Surrogate-model predictions

Task: estimate the ML-predicted r2SCAN+rVV10 result for Fd-3m ScNi2(110) on Im-3m V(110).
Answer: ideal work of separation (W_sep) 4.69 J/m2

Task: estimate the ML-predicted r2SCAN+rVV10 result for Pnma SnSe(100) on Fm-3m BaF2(110).
Answer: ideal work of separation (W_sep) 0.29 J/m2

Q: What does ML-predicted r2SCAN+rVV10 give for the ZrSi2-type HfGe₂(010)/orthorhombic Sr₂Nb₂O₇(010) interface (remark: this method failed a lab check: work of separation)?
A: The ideal work of separation (W_sep) is 1.93 J/m2.

Task: estimate the ML-predicted r2SCAN+rVV10 result for the trigonal PtSe₂(0001)/zircon-type CaCrO₄(100) interface (remark: this method failed a lab check: work of separation).
Answer: ideal work of separation (W_sep) 0.37 J/m2

Q: What does ML-predicted r2SCAN+rVV10 give for the cubic La₂O₃(110)/antifluorite K₂Te(110) interface?
A: The ideal work of separation (W_sep) is 0.67 J/m2.

Task: estimate the ML-predicted r2SCAN+rVV10 result for I4/m Ti5Te4(100) on Pm-3m NdZn(110).
Answer: ideal work of separation (W_sep) 1.15 J/m2

Q: What does ML-predicted r2SCAN+rVV10 give for the fcc Au(110)/hexagonal NbSi₂(10-10) interface?
A: The ideal work of separation (W_sep) is 2.83 J/m2.

Q: What does ML-predicted r2SCAN+rVV10 give for the fcc Al(100)/NiAs-type RhTe(10-10) interface?
A: The ideal work of separation (W_sep) is 1.59 J/m2.

Q: What does ML-predicted r2SCAN+rVV10 give for the trigonal NiTe₂(0001)/tetragonal InGaSb₂(100) [zincblende (110)] interface (remark: this method failed a lab check: work of separation)?
A: The ideal work of separation (W_sep) is 0.39 J/m2.

Q: What does ML-predicted r2SCAN+rVV10 give for Ag(111) on CeO₂(111) (fluorite type) (remark: this method failed a lab check: a work of adhesion's change between two substrates)?
A: The separation work is 0.9 J/m2.

Q: What does ML-predicted r2SCAN+rVV10 give for Fm-3m Cu(111) on 4H SiC(0001)A (remark: this method failed a lab check: work of separation)?
A: The ideal work of separation (W_sep) is 3.43 J/m2.

Q: What does ML-predicted r2SCAN+rVV10 give for the orthorhombic K₂PtS₂(011)/cubic RuS₂(100) interface?
A: The ideal work of separation (W_sep) is 0.44 J/m2.